Q: What does ML-r²SCAN give for the crystalline Mo3LuC4–a-ZrO2 interface, with 2 interfacial O atoms per nm² (remark: a learned potential made the glass)?
A: The work per unit area to separate the interface without relaxation is 3.60 J/m^2.

Q: What does ML-r²SCAN give for a (001) slab of orthorhombic LiTa (Cmme, no. 67)?
A: The E_vac − EF is 2.96 eV.

Q: What does ML-r2SCAN+rVV10 give for a (310) slab of monoclinic C7W2Zr5 (C2/m, no. 12)?
A: The E_vac − EF is 3.61 eV.

Q: What does ML-HSE06 + spin-orbit coupling give for the interface of In0.3125Ga0.6875As with In0.3125Ga0.6875As0.6875Sb0.3125, coherently strained to (001)-oriented GaAs (remark: this method failed a lab check)?
A: The valence band offset (In0.3125Ga0.6875As relative to In0.3125Ga0.6875As0.6875Sb0.3125) is -0.47 eV.

Q: What does an ML model of a dielectric-dependent hybrid + spin-orbit coupling give for the interface of NaTa0.5Sb0.5O3 with LaAlO3, coherently strained to (001)-oriented K0.5Ag0.5Ta0.75Sb0.25O3 (remark: this method failed a lab check)?
A: The conduction band offset (LaAlO3 relative to NaTa0.5Sb0.5O3) is 0.75 eV.

Task: estimate the ML-r²SCAN result for monoclinic La6NNi2Pt (P2_1/c, no. 14).
Answer: Drude plasma frequency 1.85 eV

Q: What does ML-r2SCAN+rVV10 give for Ba44Ga28Sb28 amorphous alloy (remark: a learned potential made the glass)?
A: The material density is 5.19 g cm⁻³.

Task: estimate the ML-r²SCAN result for a (112) slab of tetragonal Au2MnSc (P4/mmm, no. 123).
Answer: E_surf 1.24 J/m^2

Task: estimate the ML-r2SCAN on a learned potential's paths result for migration of the Pd interstitial in cubic Ag4LaPd (F-43m, no. 216) (path: the easiest).
Answer: diffusion energy barrier 0.42 eV

Task: estimate the ML-r2SCAN+rVV10 result for a (100) slab of monoclinic SSnTe (P2_1/c, no. 14).
Answer: E_surf 0.15 J/m^2

Q: What does ML-r2SCAN+rVV10 give for Ca(001) on BaSO4(001) (baryte structure) (remark: this method failed a lab check)?
A: The W_sep is 0.52 J/m^2.

Q: What does ML-HSE06 give for a (110) slab of tetragonal O4PtZn2 (P4_322, no. 95) (from the bulk band edges)?
A: The E_vac − E_VBM is 6.82 eV.

Task: estimate the ML-r2SCAN+rVV10 result for monolayer BiOI on RuO2(110).
Answer: energy per unit area to separate the interface into unrelaxed slabs 0.39 J/m^2

Task: estimate the ML-r2SCAN with HSE06 band edges result for a Th-on-Hf antisite in trigonal Hf2S6Th (P-31m, no. 162) (remark: further charges may be stable).
Answer: (+/0) donor level above the valence band 0.01 eV

Q: What does ML-r²SCAN give for a (11-1) slab of triclinic BBi3Ge5HfO18 (P1, no. 1)?
A: The E_vac − E_VBM is 6.74 eV.

Q: What does ML-r2SCAN with hybrid band edges give for the a-Si0.8Al0.2O1.9/Ge insulator-semiconductor interface (remark: a learned potential made the glass; this method failed a lab check)?
A: The electron injection barrier is 4.38 eV.

Task: estimate the ML-r²SCAN result for hexagonal Ga2La8NiO4Sn2 (P6_3mc, no. 186).
Answer: E_form -1.87 eV/atom

Task: estimate the ML-r²SCAN result for Cr2Rh9Cu (P4/mmm).
Answer: Drude plasma frequency 4.89 eV

Q: What does ML-r²SCAN give for orthorhombic AsCuPSiTe (Pmc2_1, no. 26)?
A: The E_form is -0.07 eV/atom.

Task: estimate the ML-r²SCAN result for tetragonal BiIn2Sn (P4mm, no. 99).
Answer: orientation-averaged linear expansion coefficient α(300 K) 21.6 ppm/K

Q: What does ML-r²SCAN give for the Ru3Lu–a-HfO2 interface (remark: a learned potential made the glass; this method failed a lab check)?
A: The effective gate work function φm,eff is 3.84 eV.

Q: What does ML-r2SCAN+rVV10 give for a (10-12) slab of hexagonal K3Y (P6_3/mmc, no. 194)?
A: The E_surf is 0.23 J/m^2.

Q: What does ML-HSE06 give for CuFe8Ga7Cr8O48 (P312)?
A: The estimated energy band gap is 1.69 eV.

Q: What does ML-HSE06 + spin-orbit coupling give for In0.5625Ga0.4375As0.8125Sb0.1875/GaP on ZnSe(110) (remark: this method failed a lab check)?
A: The valence band offset (In0.5625Ga0.4375As0.8125Sb0.1875 relative to GaP) is 0.91 eV.